According to ML-DFT (PBEsol), Nb2Si5 (I4/mmm) has a formation energy of -0.4 eV per atom.

At the ML-r²SCAN0 level, O48 Pb16 Ru1 Ti15 (C2/m) shows a formation energy of -2.5 eV per atom.

At the ML-r2SCAN meta-GGA level, Ni9 Pt1 (I4/mmm) shows a formation energy of 0.0 eV per atom.

At the ML-r2SCAN meta-GGA level, C3 Cr2 Mn4 Zn3 (C2/c) shows a formation energy of -0.1 eV per atom.

According to ML-r2SCAN meta-GGA, Br3 P4 Sc6 Si2 (P63/mmc) has a formation energy of -1.5 eV per atom.

At the ML-r2SCAN meta-GGA level, Ca1 Rh1 Ti1 (P4/nmm) shows a formation energy of -0.5 eV per atom.

According to ML-r2SCAN meta-GGA, Be5In3As10Rh12 (Pm) has a formation energy of -0.5 eV per atom.

At the ML-r²SCAN+rVV10 level, Si9H6FNO3S (P-1) shows a formation energy of -0.8 eV per atom.